tetragonal dimolybdenum boride (Mo₂B) in I4/mcm, (100) face | ML-DFT (r2SCAN) | surface energy per unit area: 3.35 J/m²
orthorhombic KCuAlO₃ in Pmma | ML-r²SCAN+U | predicted electronic band gap: 2.11 eV
cubic In₃FeO₆ in Ia3̄, Oᵢ center | ML-r²SCAN with HSE06 band edges (remark: further charges may be stable) | (+/0) CTL above the VBM: 0.90 eV
amorphous Mg59H41 at 1.620 g/cm³ | ML-r²SCAN+rVV10 (remark: a learned potential made the glass) | modulus of elasticity: 38.6 GPa
cubic Be₄PoTe₃ in P4̄3m | ML-r²SCAN+rVV10 | bulk modulus B0: 59 GPa
tetragonal CuCd₂AlTe₄ in I4̄2m | ML-QSGW | predicted electronic band gap: 2.34 eV
rhombohedral As₃Se₄ in R3̄m, (0001) face | ML-DFT (LDA) | work function Φ: 4.71 eV
NaCd3In3Ag2S9 in C2/c | ML-DFT (r2SCAN) | mean linear CTE at 300 K: 6.5 ×10⁻⁶ K⁻¹
orthorhombic InFCl₂ in Fddd | ML-r²SCAN+rVV10, averaged at 300 K | average effective mass of holes: 2.97 m_e
a-Si₂₇.₆Ta₅.₄Ti₂.₉O₄₃.₆N₂₀.₅ | ML-hybrid DFT (HSE06) (remark: a learned potential made the glass) | predicted band gap including tail states: 3.19 eV
GaAs (110)/YRh₅ interface | ML-r²SCAN with HSE06 band edges (remark: this method failed a lab check) | barrier height ΦBn: 0.62 eV
tetragonal SiPdSeS in I4̄m2 | ML-hybrid DFT (HSE06) | predicted electronic band gap: 0.83 eV
Sr6Cu3B5Rh3O24 in P2 | ML-r²SCAN+U | me*: 7.5 m_e
monoclinic Ag₆Au₂Zn in C2/m | ML-DFT (r2SCAN) | predicted electronic band gap: 0.00 eV
cubic SrLaIr₄ in F4̄3m, (100) face | ML-DFT (r2SCAN) | surface energy per unit area: 1.59 J/m²
orthorhombic V₅O₁₂ in Pbcn | ML-HSE06, on the structure from r²SCAN+U | optical permittivity ε_opt: 5.11